formula; symmetry; system; theory; result
CuMnCl3; P63/mmc; -; ML-r²SCAN+U shifted to the HSE06 gap; predicted onset above band gap 0.205 eV
CoNiZnGe; F-43m; neutral Ge vacancy, Ge-rich; ML-r2SCAN; unrelaxed formation energy 1.28 eV
NaMnVO4; Cmcm; -; ML-r²SCAN+U; hole density of states mass 6.7 m_e
Sn2(BO3)F; P63/m; -; ML-r2SCAN; vibrational free energy (1000 K) -252 meV/atom